Source of all values: a machine-learned model estimating the named method's output, not calculations or measurements. Some random noise has been added.

In the case of the 1NN complex of an extra Ni atom between lattice sites with the Ag interstitial in SiGe, ordered as zinc blende (the real alloy is random), the binding energy (drop in energy from two distant neutral defects to one neutral pair) from surrogate HSE06 is about 0.87 eV.
Surrogate HSE06 | the Au_Si substitutional defect next to substitutional In on the Ge site in SiGe (F-43m) | complex binding energy (sum of the two neutral formation energies minus that of the neutral pair) | 0.7 eV
With surrogate HSE06, the total neutral-cluster binding energy for a dopant-vacancy complex of composition BInV in silicon is 2.5 eV.
The entry for the complex formed when Cu at an interstitial site joins a vacant site bordered by three N in substitutional positions in silicon records the surrogate HSE06 trapping energy (energy released when the neutral cluster binds one more neutral interstitial) as about 2.1 eV.
Question: For the nearest-neighbour configuration of Co at a site normally held by Ge and a vacant Ge site in SiGe, ordered as zinc blende (the real alloy is random) (remark: all defects neutral), what is the defect-pair binding energy in surrogate HSE06? Answer: -0.31 eV.
The surrogate HSE06 neutral-interstitial binding energy for the complex formed when an interstitial N atom joins the C2V cluster in Ge (Fd-3m) is about 3.90 eV.
Estimated defect-pair binding energy for a complex of the Br_Ge substitutional defect and a vacancy on the Ge sublattice at nearest-neighbour separation in SiGe (F-43m) (remark: all defects neutral) (surrogate HSE06): 2.9 eV.
The table lists the surrogate HSE06 association energy (energy released on pairing, with all species neutral) for SiGe, ordered as zinc blende (the real alloy is random) with one Na atom in place of a host Ge atom sitting right next to an interstitial W atom as about 2.1 eV.
The surrogate HSE06 interstitial trapping energy (energy before capture minus energy after, neutral charge states throughout) for a vacancy whose nearest neighbours include two As in silicon after capturing an interstitial vanadium atom is 2.5 eV.
The value we adopt for the surrogate HSE06 complex binding energy (sum of the two neutral formation energies minus that of the neutral pair) of a single Ru interstitial directly beside substitutional C on the Si site in SiGe is 0.12 eV.
Turning to a complex of substitutional Cd and Re substituting for Si at nearest-neighbour separation in Si (Fd-3m), the surrogate HSE06 defect-pair binding energy (all species neutral, positive for attraction) amounts to 0.41 eV.
Our surrogate HSE06 estimate of the cumulative binding energy for the dopant-decorated vacancy Mg3InV in Si (Fd-3m) (remark: all defects neutral) is 6.4 eV.
We report the surrogate HSE06 neutral complex binding energy for the nearest-neighbour pair of Al at an interstitial site and the B-on-Si substitution in SiGe (F-43m) as about 1.7 eV.
With the surrogate HSE06 functional, the interstitial trapping energy for Si containing interstitial Cr attached to a single Bi3V defect (remark: all defects neutral) works out to about 1.4 eV.
In this work, the defect binding energy (pair and separate parts all uncharged, positive means bound) for Nb on the Si sublattice paired with the Na_Si substitutional defect at nearest-neighbour distance in Si (Fd-3m) at the surrogate HSE06 level is 2.9 eV.
Turning to a vacancy decorated with one S on adjacent substitutional sites in Si with a single O interstitial attached, the surrogate HSE06 trapping energy (energy released when the neutral cluster binds one more neutral interstitial) amounts to 2.6 eV.
Turning to a defect pair in SiGe, ordered as zinc blende (the real alloy is random) with Pd substituting for Ge next to Ca occupying one Ge site, the surrogate HSE06 binding energy (drop in energy from two distant neutral defects to one neutral pair) amounts to about 0.9 eV.
The defect-pair binding energy (all species neutral, positive for attraction) for vanadium on the Ge sublattice with the V_Ge defect as its nearest neighbour in SiGe (F-43m), according to surrogate HSE06, is 2.4 eV.
